Estimates, from a fitted model

For each compound: ML-estimated highest Raman-active frequency [cm⁻¹]; ML-estimated formation enthalpy [eV per atom]; ML-estimated modulus of rigidity [gigapascals]
GdSi6: 488, -0.18, 55
CeCuP2: 312, -1.0, 53
Rb2NaIn0.9Fe0.1F6: 489, -3.0, 24.3
BiK3O8: 786, -1.1, 16.1
NaGeAs: 266, -0.35, 22.9
Sm2Ir2Se7: 230, -1.1, 40.1
Ga2Mn2Se5: 299, -0.78, 20.2
Ga1.94Y0.06O3 (R-3c, #167): 740, -2.3, 95